ErSb on top of H-terminated diamond (111)
functional: ML-r²SCAN with HSE06 band edges
remark: this method failed a lab check; 4f levels left out
Φ<sub>Bn</sub>: 3.98 eV

IrGa on top of AlGaAs<sub>2</sub> (001)
functional: ML-r²SCAN with HSE06 band edges
remark: this method failed a lab check
Φ<sub>Bn</sub>: 0.90 eV